Estimates for ideal, clean interfaces

At the ML-predicted r2SCAN+rVV10 level, cubic bismuth iridate (111) on cubic cesium hexachloroplumbate(IV) (111) (remark: this method failed a lab check: work of separation) shows a work of separation of 1.34 J m-2. At the ML-predicted r2SCAN+rVV10 level, I4/mcm Ta2B(001) on I4/mmm Y2BiO2(001) shows a work of separation of 2.79 J m-2. At the ML-predicted r2SCAN+rVV10 level, cubic potassium selenide (111) on cubic zinc sulfide (110) shows a work of separation of 0.26 J m-2. At the ML-predicted r2SCAN+rVV10 level, cubic dysprosium dihydride (110) on rhombohedral boron suboxide (01-12) (remark: this method failed a lab check: work of separation) shows a work of separation of 2.96 J m-2.